These calculated values have been blurred a little, so none is exact

[approximate hybrid DFT (HSE06)] monoclinic HfO2 in P21/c, Ba on Hf's site next to Ta on Hf's site: transition level ε(2−/3−) measured from the VBM = 5.7 eV
[approximate hybrid DFT (HSE06)] 4H-silicon carbide, substitutional Mg on the Si site complexed with substitutional Ga on the Si site: transition level ε(−/2−) measured from the VBM = 0.77 eV